Surrogate-model predictions

* cubic LaMg(100) deposited on emplectite BiCuS2(001): ML-predicted r2SCAN+rVV10 (remark: this method failed a lab check: work of separation) work of separation 3.36 J/m²